- melt-quenched amorphous P0.85Ba0.15O1.067N0.805: ML-r2SCAN+rVV10 (remark: a learned potential made the glass) formation energy -1.80 eV/atom
- orthorhombic PtF4(010)/orthorhombic In4Se3(100) interface: ML-r2SCAN+rVV10 with HSE06 band edges valence offset (film less substrate) -2.03 eV
- Sc2Mn2Al2C (C2/m): ML-r2SCAN energy of formation -0.41 eV/atom
- Ag3HfIn4 (P-43m): ML-r2SCAN energy of formation -0.01 eV/atom
- C in Co at 800 K: ML-r2SCAN free energy of segregation to grain boundaries -0.65 eV
- Gd4Sc8Ti3O24 (C2/m), (10-1) surface: ML-r2SCAN surface energy 1.18 J/m2
- Cs2KCeF6 (Fm-3m): ML-r2SCAN+U (remark: without LO-TO splitting) top optical phonon 439 cm-1
- Hf5Nb2C8 (Cmmm): ML-r2SCAN bulk modulus 259 GPa
- Na2Ge3P3 (Amm2): ML-r2SCAN shear modulus 19.9 GPa
- Al2Ge (Imma): ML-r2SCAN plasma frequency 8.90 eV
- Be (Fm-3m), dilute-limit Ni incorporation: ML-r2SCAN heat of solution from its element -0.15 eV
- Ca3ZnCd5Se9 (P-1): ML-r2SCAN mean lattice thermal conductivity with one isotope of each element at 300 K by the Boltzmann equation in r2SCAN 0.90 W/(m K)
- SrxPb1−xHfO3 (x = 0.5)/LaxY1−xLuO3 (x = 0.5) interface (substrate: La0.5Bi0.5LuO3(001)): an ML model of a dielectric-dependent hybrid+SOC (remark: this method failed a lab check) electron barrier from the first layer into the second 2.06 eV
- Mg2Y on Ge(111): ML-r2SCAN with HSE06 band edges (remark: this method failed a lab check) electron barrier 0.41 eV
- Y3TeSe3 (I4_132): ML-r2SCAN predicted band gap 0.00 eV
- LiCdAlTe3 (Cm), Li-site vacancy: ML-r2SCAN+rVV10 with HSE06 band edges (remark: further charges may be stable) transition level above valence band (0/-1) 0.27 eV